# Properties predicted by machine learning for real and hypothetical materials

With ML-DFT (r2SCAN), we obtain for Mg4HgTe5 [R3m] (at 300 K) an isotopically pure κph of 2.80 W m⁻¹ K⁻¹.
Calculations on C17H18N2O2 [Pnnm] (temperature: 300) with ML-DFT (r2SCAN) yield a mean κ_lat at 300 K with no phonon–isotope scattering (r2SCAN phonon BTE) of 1.62 W m⁻¹ K⁻¹.
With ML-r2SCAN+U, we obtain for Zn₂Cu₂ClF₇ [P1, #1] (evaluated at temperature T = 300 K) an isotopically pure κph of 1.85 W m⁻¹ K⁻¹.
With ML-DFT (r2SCAN), we obtain for LiScSe₂ [P3̄m1, #164] (evaluated at temperature T = 300 K) an isotopically pure κph of 4.2 W m⁻¹ K⁻¹.
Calculations on calcium titanium trioxide [Pnma, #62] (evaluated at temperature T = 300 K) with ML-DFT (r2SCAN) yield an isotopically pure κph of 3.7 W m⁻¹ K⁻¹.
With ML-DFT (r2SCAN), we obtain for LiSr₄CeCd₄As₇ [P6₃/mmc, #194] a mean κ_lat at 300 K with no phonon–isotope scattering (r2SCAN phonon BTE) of 2.27 W m⁻¹ K⁻¹.
With ML-r2SCAN+rVV10, we obtain for Mg₃BiAs₂P [P6₃/mmc, #194] a mean κ_lat at 300 K with no phonon–isotope scattering (r2SCAN phonon BTE) of 1.77 W m⁻¹ K⁻¹.
With ML-DFT (r2SCAN), we obtain for LiVTeO₆ [P3̄1c, #163] a mean κ_lat at 300 K with no phonon–isotope scattering (r2SCAN phonon BTE) of 3.5 W m⁻¹ K⁻¹.
With ML-r2SCAN+rVV10, we obtain for ordered In₀.₇₅Ga₀.₂₅Sb [P4̄3m, #215] (evaluated at temperature T = 300 K) an isotopically pure κph of 11.8 W m⁻¹ K⁻¹.
Calculations on RbLiZnS₂ [I4̄m2, #119] with ML-r2SCAN+rVV10 yield a mean κ_lat at 300 K with no phonon–isotope scattering (r2SCAN phonon BTE) of 2.73 W m⁻¹ K⁻¹.
Calculations on okayamalite (Ca₂SiB₂O₇) (evaluated at temperature T = 300 K) with ML-DFT (r2SCAN) yield an isotopically pure κph of 9.8 W m⁻¹ K⁻¹.
With ML-DFT (r2SCAN), we obtain for ordered In₀.₅Al₀.₅BO₃ [R3̄, #148] a mean κ_lat at 300 K with no phonon–isotope scattering (r2SCAN phonon BTE) of 19.3 W m⁻¹ K⁻¹.
Calculations on LiScGeO₄ [Imma, #74] (evaluated at temperature T = 300 K) with ML-DFT (r2SCAN) yield an isotopically pure κph of 11.1 W m⁻¹ K⁻¹.
With ML-DFT (r2SCAN), we obtain for Ca2SnGeTe2Se2 [P21/c] (at 300 K) an isotopically pure κph of 1.29 W m⁻¹ K⁻¹.
Calculations on ordered Sr₄Si₀.₄Sn₀.₆O₆ [R3̄c, #167] (evaluated at temperature T = 300 K) with ML-DFT (r2SCAN) yield an isotopically pure κph of 1.78 W m⁻¹ K⁻¹.
Calculations on Li₅NI₂ [R3̄m, #166] (evaluated at temperature T = 300 K) with ML-DFT (r2SCAN) yield an isotopically pure κph of 1.73 W m⁻¹ K⁻¹.